# ML estimates for known or invented materials

We ran ML-r²SCAN with HSE06 band edges on a film of ZrPt3 on AlN(10-10) (remark: this method failed a lab check) and found that its n-type SBH is 2.98 eV.

When a film of Au3Zn on Si(111), with Al segregation is calculated with ML-r²SCAN with HSE06 band edges (remark: this method failed a lab check), the n-type SBH is 0.75 eV.